Within ML-r2SCAN with HSE06 band edges, AuGa2 on AlN(000-1) (remark: this method failed a lab check) is found to have an n-type Schottky barrier height of 2.66 eV.
Within ML-r2SCAN with HSE06 band edges, the TaRh<sub>3</sub>–4H-SiC(0001) interface (remark: this method failed a lab check) is found to have an n-type Schottky barrier height of 1.72 eV.
Within ML-r2SCAN with HSE06 band edges, the Y<sub>5</sub>Si<sub>3</sub>–InGaP<sub>2</sub>(110) interface (remark: this method failed a lab check) is found to have an n-type Schottky barrier height of 0.70 eV.
PtPb4 on InP(110) was studied in ML-r2SCAN with HSE06 band edges (remark: this method failed a lab check), where its n-type Schottky barrier height equals 0.46 eV.